{"formula": "Cs2TlBr3", "sg": "Pmma", "xc": "ML-r2SCAN+rVV10", "formation enthalpy [eV atom⁻¹]": -1.66}
{"formula": "MgZrO3", "sg": "Cmcm", "xc": "ML-HSE06", "formation enthalpy [eV atom⁻¹]": -3.12}
{"formula": "SrScTi3Zn2Re2Mo", "sg": "Pma2", "xc": "ML-r2SCAN", "formation enthalpy [eV atom⁻¹]": -0.22}
{"formula": "Bi2Mn4Te7", "sg": "R-3m", "xc": "ML-r2SCAN+D4", "formation enthalpy [eV atom⁻¹]": -0.41}
{"formula": "SrMg6ZnSn2N8", "sg": "Pmc21", "xc": "ML-r2SCAN", "formation enthalpy [eV atom⁻¹]": -0.68}
{"formula": "LaGe3N5", "sg": "Pna21", "xc": "ML-r2SCAN", "formation enthalpy [eV atom⁻¹]": -0.54}
{"formula": "Ta6Cr5Rh", "sg": "Immm", "xc": "ML-r2SCAN", "formation enthalpy [eV atom⁻¹]": -0.04}
{"formula": "Mg2FeTi3N6", "sg": "Pmma", "xc": "ML-r2SCANh", "formation enthalpy [eV atom⁻¹]": -1.40}